Estimated by a model fitted to DFT

Task: estimate the ML-r²SCAN+rVV10 result for hexagonal Co(10$\bar{1}$1)/RuTe$_{2}$(100) (remark: this method failed a lab check: work of separation).
Answer: work of separation 1.9 J/m²

Task: estimate the ML-r²SCAN+rVV10 result for NiS(02$\bar{2}$1)/TiAl(101).
Answer: work of separation 3.1 J/m²

Task: estimate the ML-r²SCAN+rVV10 result for MnTiO$_{3}$(01$\bar{1}$2)/K$_{2}$S(110).
Answer: work of separation 0.7 J/m²

Task: estimate the ML-r²SCAN+rVV10 result for P-3m1 SiTe2(01-11) on Fm-3m Cu(100).
Answer: work of separation 1.7 J/m²

Task: estimate the ML-r²SCAN+rVV10 result for Cmcm LaRh(010) on R-3 Mo3Te4(01-12).
Answer: work of separation 1.2 J/m²

Q: What does ML-r²SCAN+rVV10 give for Hf$_{3}$Te$_{2}$(001)/BaSnO$_{3}$(100) (remark: this method failed a lab check: work of separation)?
A: The work of separation is 0.5 J/m².

Q: What does ML-r²SCAN+rVV10 give for Pm-3m NdZn(100) on Im-3m Cs(110)?
A: The work of separation is 0.6 J/m².

Q: What does ML-r²SCAN+rVV10 give for Pm-3m TiRu(100) on P4/mcc TaTe4(100)?
A: The work of separation is 2.5 J/m².

Task: estimate the ML-r²SCAN+rVV10 result for Fm-3m LaH2(111) on Pnma ZrPtGe(101).
Answer: work of separation 2.2 J/m²

Task: estimate the ML-r²SCAN+rVV10 result for Na$_{2}$O(111)/TlInSe$_{2}$(110).
Answer: work of separation 0.4 J/m²

Q: What does ML-r²SCAN+rVV10 give for SrPd$_{2}$(111)/SrHg(110)?
A: The work of separation is 1.5 J/m².

Task: estimate the ML-r²SCAN+rVV10 result for Ni$_{3}$Si(100)/TaSi$_{2}$(10$\bar{1}$0).
Answer: work of separation 4.8 J/m²

Task: estimate the ML-r²SCAN+rVV10 result for ScSi(001)/PdAs$_{2}$(110).
Answer: work of separation 1.9 J/m²

Task: estimate the ML-r²SCAN+rVV10 result for MnAl(001)/ZnAl$_{2}$Se$_{4}$(100) (remark: this method failed a lab check: work of separation).
Answer: work of separation 1.3 J/m²

Q: What does ML-r²SCAN+rVV10 give for CeO$_{2}$(111)/CaMoO$_{4}$(112)?
A: The work of separation is 1.4 J/m².

Q: What does ML-r²SCAN+rVV10 give for CrB$_{4}$(001)/La$_{4}$Ti$_{3}$O$_{12}$(0001) (remark: this method failed a lab check: work of separation)?
A: The work of separation is 1.4 J/m².

Task: estimate the ML-r²SCAN+rVV10 result for C2/m NbTe2(20-1) on Fm-3m DyH2(111).
Answer: work of separation 1.4 J/m²

Task: estimate the ML-r²SCAN+rVV10 result for TiW(100) [bcc (100)]/MgAu(100).
Answer: work of separation 4 J/m²

Task: estimate the ML-r²SCAN+rVV10 result for SrPd$_{5}$(10$\bar{1}$0)/SrF$_{2}$(110) (remark: this method failed a lab check: work of separation).
Answer: work of separation 0.6 J/m²

Task: estimate the ML-r²SCAN+rVV10 result for Ba$_{3}$Nb$_{2}$O$_{8}$(0001)/BaZnO$_{2}$(0001).
Answer: work of separation 1.2 J/m²

Task: estimate the ML-r²SCAN+rVV10 result for Au(110)/LiB$_{3}$O$_{5}$(100) (remark: this method failed a lab check: work of separation).
Answer: work of separation 0.6 J/m²

Task: estimate the ML-r²SCAN+rVV10 result for KF(100)/cubic C(110).
Answer: work of separation 0.3 J/m²

Task: estimate the ML-r²SCAN+rVV10 result for Ti(10$\bar{1}$0)/Sr$_{2}$GeSe$_{4}$(100) (remark: this method failed a lab check: work of separation).
Answer: work of separation 2.4 J/m²

Q: What does ML-r²SCAN+rVV10 give for IrO$_{2}$(101)/ZnSnAs$_{2}$(110) (remark: this method failed a lab check: work of separation)?
A: The work of separation is 1.5 J/m².

Q: What does ML-r²SCAN+rVV10 give for Co$_{2}$FeAl(100)/CaSO$_{4}$(001) (remark: this method failed a lab check: work of separation)?
A: The work of separation is 0.6 J/m².

Task: estimate the ML-r²SCAN+rVV10 result for PtIn$_{2}$(110)/Ti$_{3}$Ge(101).
Answer: work of separation 2.6 J/m²

Q: What does ML-r²SCAN+rVV10 give for LaSn$_{3}$(110)/Au(110)?
A: The work of separation is 2.2 J/m².

Task: estimate the ML-r²SCAN+rVV10 result for FeSi$_{2}$(010)/InBO$_{3}$(10$\bar{1}$4).
Answer: work of separation 1.2 J/m²

Q: What does ML-r²SCAN+rVV10 give for Pnnm Pd2B(101) on I-4 Ti3Ge(101)?
A: The work of separation is 3.6 J/m².

Task: estimate the ML-r²SCAN+rVV10 result for Be(0001) deposited on MoN-terminated MoN(11$\bar{2}$0) (remark: this method has passed no lab check, and failed one on pairs that react).
Answer: work of separation 3.3 J/m²

Q: What does ML-r²SCAN+rVV10 give for NiAs(10$\bar{1}$1)/CaTi$_{2}$O$_{4}$(010)?
A: The work of separation is 2.1 J/m².

Task: estimate the ML-r²SCAN+rVV10 result for Pm-3m ScAl3(110) on Fm-3m Al(111).
Answer: work of separation 2 J/m²